Ca<sub>3</sub>Mg<sub>8</sub>Ti<sub>3</sub>Ru<sub>6</sub>Pt<sub>7</sub> (space group C2/m) | ML-DFT-r2SCAN | states at Fermi level 0.46 per eV per atom
uranium trisilicide (space group Pm-3m) | ML-DFT-r2SCAN | unscreened plasma energy of free electrons 5.2 eV